Surrogate-model predictions for possibly hypothetical materials (not calculations).

Ti2Si (space group No. 189) was studied in ML-HSE, where its predicted bandgap equals 0.00 eV.

Within ML-r²SCAN, quasi-harmonic to first order, C28H34N4 (space group No. 14) is found to have a mean linear thermal expansion coefficient at room temperature from r2SCAN of 24.5 ×10⁻⁶ K⁻¹.

Within ML-r²SCAN, SnPd2Sc2 (space group No. 166) is found to have a bulk elastic modulus of 114 GPa.

GaCr6As (space group No. 225) was studied in ML-r²SCAN, where its modulus of rigidity equals 84 GPa.